ML estimates for real and hypothetical materials (not simulated directly)

crystal, symmetry, system, theory, remark, result
Ti2SnN, P6_3/mmc, -, ML-r2SCAN, -, electron-phonon resistivity at 300 K 20.1 μΩ·cm
Sr2YBiO6, C2/m, -, ML-r2SCAN, -, hole effective mass 2.77 m_e
Tl2TiF6, P6_3mc, -, ML-r2SCAN, -, hole effective mass 2.46 m_e
Li3TlAl4Ge8O24, P2, -, ML-r2SCAN, -, compression modulus 98 GPa
BaB2O4, Pbcn, -, ML-r2SCAN, -, hole effective mass 3.11 m_e
Rb3PdH5, P4/mbm, "interstitial Au, in the growth that favours it most", ML-r2SCAN with HSE06 band edges, further charges may be stable, E_form (EF at midgap) 1.55 eV
amorphous Ta66La30Hf4 oxide, -, -, ML-r2SCAN, a learned potential made the glass, zero-frequency dielectric constant 20.0
RePd5, Pmmn, -, ML-r2SCAN, -, modulus of rigidity 76 GPa
cubic SrF2(110)/monoclinic CuNbO3(110) heterointerface, -, -, ML-r2SCAN+rVV10 with HSE06 band edges, -, VBO (SrF2 relative to CuNbO3) -3.96 eV
non-crystalline Mg0.64P0.36O1.54, -, -, ML-r2SCAN+rVV10, a learned potential made the glass, ρ 2.95 g/cm3
Ti2Al4SnO12, Pmmn, at a temperature of 300 K, ML-r2SCAN, -, isotopically pure lattice thermal conductivity 14.5 W m-1 K-1
Sm4EuNi3C, C2/m, -, ML-r2SCAN, 4f levels left out, predicted bandgap 0.00 eV
Sc solute in Al at 500 K, -, -, ML-r2SCAN, -, Gibbs energy of GB segregation -0.38 eV
amorphous Si84Zr9B7 oxynitride with 27% N, -, -, ML-r2SCAN, a learned potential made the glass, zero-frequency dielectric constant 5.75
Ca5GeP2, Cm, Ca(i) center, ML-DD-RSH-CAM, further charges may be stable, transition level ε(1+/0) measured from the VBM 0.85 eV
monolayer GaTe in contact with TaN(100), -, -, ML-r2SCAN+rVV10, -, work of adhesion W_adh for rigid separation 1.34 J m-2
double perovskite Sr2ErTaO6, -, "O vacancy hopping, ion charge: 1, path: the easiest", ML-HSE06 on a learned potential's paths, -, Em 0.77 eV
LiZn15Cu3SnRh4, P3m1, -, ML-r2SCAN, -, modulus of rigidity 46.4 GPa
Pm-3m BaSnO3(100) on Pnma Ba3GeO(010), -, -, ML-r2SCAN+rVV10 with HSE06 band edges, -, VBO (BaSnO3 relative to Ba3GeO) -3.25 eV
Ti7Fe6, R-3m, -, ML-r2SCAN, -, compression modulus 132 GPa
ErMo2Al4 (107) surface, I4/mmm, -, ML-r2SCAN, -, surface formation energy 1.98 J m-2
SrRuGe3 (0001) surface, P6_3/mmc, -, ML-PBEsol, -, surface formation energy 1.12 J m-2
amorphous Si96Ta4 oxide, -, -, ML-r2SCAN, a learned potential made the glass, energy of formation per atom -2.92 eV/atom
KYS2, R-3m, "V(S)^0 center, S-rich growth conditions", ML-r2SCAN+rVV10, -, E_form 5.30 eV